Within ML-r2SCAN+rVV10, GaPO4 (01−12) covered by Ir (001) (remark: this method failed a lab check) is found to have an ideal work of separation of 1.3 J m-2. Within ML-r2SCAN+rVV10, NaF (001) covered by CuZn (110) (remark: this method failed a lab check) is found to have an ideal work of separation of 0.3 J m-2. Within ML-r2SCAN+rVV10, Ru(0001) on Y-ended YB2(0001) (aluminium diboride structure) (remark: this method failed a lab check) is found to have an ideal work of separation of 4.0 J m-2. Al-terminated AlB2 (10−14) covered by Ag (111) was studied in ML-r2SCAN+rVV10 (remark: this method failed a lab check), where its ideal work of separation equals 2.0 J m-2. Within ML-r2SCAN+rVV10, polar orthorhombic hafnia-type HfO2 (210) covered by CuAu (101) (remark: this method failed a lab check) is found to have an ideal work of separation of 1.1 J m-2. Ce(001) on B-ended AlB2(10−14) (aluminium diboride structure) was studied in ML-r2SCAN+rVV10 (remark: this method failed a lab check), where its ideal work of separation equals 3.1 J m-2. Within ML-r2SCAN+rVV10, Pd(111) on YB-ended YB2(11−21) (aluminium diboride structure) (remark: this method failed a lab check) is found to have an ideal work of separation of 4.0 J m-2. B-terminated ZrB2 (0001) covered by Ir (111) was studied in ML-r2SCAN+rVV10 (remark: this method failed a lab check), where its ideal work of separation equals 5.0 J m-2. Within ML-r2SCAN+rVV10, LaOCl (001) covered by Ag (111) (remark: this method failed a lab check) is found to have an ideal work of separation of 0.4 J m-2. tetragonal zirconia-type HfO2 (101) covered by TiAl (101) was studied in ML-r2SCAN+rVV10 (remark: this method failed a lab check), where its ideal work of separation equals 1.7 J m-2. Within ML-r2SCAN+rVV10, Ir(001) on SiC(110) (zinc blende structure) (remark: this method failed a lab check) is found to have an ideal work of separation of 4.6 J m-2. Within ML-r2SCAN+rVV10, La2O3 (0001) covered by Zn (0001) (remark: this method failed a lab check) is found to have an ideal work of separation of 0.7 J m-2. Within ML-r2SCAN+rVV10, Ni2Si (210) covered by Mo (110) (remark: this method failed a lab check) is found to have an ideal work of separation of 4.6 J m-2. Ti-terminated Ti2AlC (0001) covered by CuPd (110) was studied in ML-r2SCAN+rVV10 (remark: this method failed a lab check), where its ideal work of separation equals 4.9 J m-2. Y-terminated YB2 (0001) covered by CoAl (110) was studied in ML-r2SCAN+rVV10 (remark: this method failed a lab check), where its ideal work of separation equals 3.3 J m-2. Within ML-r2SCAN+rVV10, TiN (110) covered by Ni (001) (remark: this method failed a lab check) is found to have an ideal work of separation of 3.7 J m-2. Co-terminated CoSi (111) covered by V (110) was studied in ML-r2SCAN+rVV10 (remark: this method failed a lab check), where its ideal work of separation equals 4.8 J m-2. Within ML-r2SCAN+rVV10, Bi(0001) on BaO-ended BaZrO3(001) (cubic perovskite structure) (remark: this method failed a lab check) is found to have an ideal work of separation of 0.3 J m-2. Sr2TiO4 (001) covered by Ni (001) was studied in ML-r2SCAN+rVV10 (remark: this method failed a lab check), where its ideal work of separation equals 1.3 J m-2. Within ML-r2SCAN+rVV10, B-terminated AlB2 (0001) covered by Ag (111) (remark: this method failed a lab check) is found to have an ideal work of separation of 2.2 J m-2. BAs (110) covered by Pb (111) was studied in ML-r2SCAN+rVV10 (remark: this method failed a lab check), where its ideal work of separation equals 0.9 J m-2. Within ML-r2SCAN+rVV10, Sr-terminated SrHfO3 (010) covered by Zn (0001) (remark: this method failed a lab check) is found to have an ideal work of separation of 0.8 J m-2. corundum-type In2O3 (11−20) covered by TiN (001) was studied in ML-r2SCAN+rVV10 (remark: this method failed a lab check), where its ideal work of separation equals 2.0 J m-2. Ta-terminated Ta2N (0001) covered by Pd (001) was studied in ML-r2SCAN+rVV10 (remark: this method failed a lab check), where its ideal work of separation equals 5.8 J m-2. SnO2 (100) covered by Ca (001) was studied in ML-r2SCAN+rVV10 (remark: this method failed a lab check), where its ideal work of separation equals 3.5 J m-2. Within ML-r2SCAN+rVV10, YOF (0001) covered by W (110) (remark: this method failed a lab check) is found to have an ideal work of separation of 0.6 J m-2. Within ML-r2SCAN+rVV10, Ca-terminated CaSnO3 (010) covered by Sb (0001) (remark: this method failed a lab check) is found to have an ideal work of separation of 0.4 J m-2. Within ML-r2SCAN+rVV10, Cu2O (111) covered by Pt (001) (remark: this method failed a lab check) is found to have an ideal work of separation of 2.4 J m-2. baddeleyite-type ZrO2 (001) covered by Pt3Sn (111) was studied in ML-r2SCAN+rVV10 (remark: this method failed a lab check), where its ideal work of separation equals 1.1 J m-2. Within ML-r2SCAN+rVV10, YTaO4 (−111) covered by Al (001) (remark: this method failed a lab check) is found to have an ideal work of separation of 0.8 J m-2. MgF2 (110) covered by Ag (111) was studied in ML-r2SCAN+rVV10 (remark: this method failed a lab check), where its ideal work of separation equals 0.5 J m-2. Within ML-r2SCAN+rVV10, MgTiO3 (0001) covered by Pb (001) (remark: this method failed a lab check) is found to have an ideal work of separation of 0.5 J m-2.